A fitted model's guesses for possibly hypothetical materials (not first-principles results)

Calculations on SrY3Mg6In2Cu8 [P-4m2, tetragonal] with ML-r2SCAN yield a C_abs/V of a small sphere in water (400–700 nm) of 26.0 μm²/μm³.
Calculations on Sr4Pd3Au [Pmm2, orthorhombic] with ML-r2SCAN yield a C_abs/V of a small sphere in water (400–700 nm) of 23.8 μm²/μm³.
Calculations on Cu4RhZn [Immm] with ML-r2SCAN yield a C_abs/V of a small sphere in water (400–700 nm) of 16.7 μm²/μm³.
With ML-r2SCAN, we obtain for Sr2Ni3PtGe2 [P3m1, trigonal] a C_abs/V of a small sphere in water (400–700 nm) of 26.2 μm²/μm³.